ML-r²SCAN with HSE06 band edges predicts that a vacant Au site (Va$_{Au}$) in La$_3$AuGeS$_7$ (space group No. 173) (at the chemical potential limit most favorable to the defect) (remark: further charges may be stable) has a formation energy with the Fermi level at midgap of 0.02 eV.
ML-r²SCAN with HSE06 band edges predicts that a Sm substitutional on Sc in ordered Sc0.5Al0.5N (space group Pmc2_1) (in the growth that favours it most) (remark: further charges may be stable) has a formation energy with the Fermi level at midgap of 0.72 eV.
ML-r²SCAN+rVV10 with HSE06 band edges gives H in an interstitial position (H$_{i}$) in ordered ZrSe$_{0.5}$S$_{1.5}$ (space group No. 12) (at the chemical potential limit most favorable to the defect) (remark: further charges may be stable) a formation energy with the Fermi level at midgap of 0.68 eV.
an ML model of the study of a defect (r²SCAN, against HSE06's band edges) gives an O substitutional on S (O$_{S}$) in Ag$_2$Ga$_2$SeS$_3$ (space group No. 5) (remark: further charges may be stable) an energy of formation of the defect with the Fermi energy at the gap centre, in the growth limit that favours it of 0.69 eV.